Surrogate-model predictions for materials that may not exist (not first-principles results):

We ran ML-r2SCAN+rVV10 with HSE06 band edges on Pt3Sn(111)/Al-terminated LiAlO2(101) (γ-LiAlO2 structure) and found that its electron barrier is 3.66 eV.

We ran ML-r2SCAN+rVV10 on a (100)-oriented surface of tantalum tetratelluride (TaTe4) (space group P4/mcc, No. 124) and found that its surface energy is 0.29 J/m².